Rough figures, taken from calculations and perturbed at random.

Going by approximate dielectric-dependent hybrid + SOC, the electron barrier from Y0.5Bi0.5Ga0.5Lu0.5O3 into AgTaO3 for the Y0.5Bi0.5Ga0.5Lu0.5O3/AgTaO3 heterojunction, coherently strained to (001)-oriented AgTaO3 (remark: this method failed a lab check: barrier for electrons) should be -1.28 eV.
Property: pair binding energy (neutral pair from neutral constituents, isolated defects minus complex); system: interstitial chromium adjacent to a gold substitutional (Cr_i–Au_Si) in diamond cubic elemental silicon; approximate HSE06 value: about 2.05 eV.
Method: approximate HSE06 + SOC; property: electron barrier from AlAs0.5Sb0.5 into AlAs0.3125Sb0.6875; structure: the AlSb0.5As0.5/AlSb0.6875As0.3125 heterojunction, coherently strained to (001)-oriented InP; value: about 0.07 eV.
In approximate HSE06, the max. ETS over solute jumps associated with V_Zn-mediated Be_Zn diffusion in zinc telluride (#216, zinc-blende, 2- charge state) is about 1.42 eV.
[approximate r²SCAN] The relative solute energy in bulk Si0.5Ge0.5 (solute in bulk Si taken as zero) for In replacing Ge or Si at the interface between Si0.5Ge0.5 and the Si(110) substrate (1.19×10¹⁴ per cm²) (remark: the alloy is an ordered stand-in) is -0.3 eV.
